AlGeTe3 in bilayer form by ML-r²SCAN+rVV10 (remark: this method failed a lab check) → work of separation 0.249 J m⁻²
KAg3Ga2 intermetallic [P6/mmm] by ML-DFT-PBEsol → bulk resistivity at room temperature 17.8 μΩ·cm